Formula	Theory	Remark	EWF [eV]
In3Re/a-HfO2 interface	ML-DFT (r2SCAN)	a learned potential made the glass; this method failed a lab check	3.97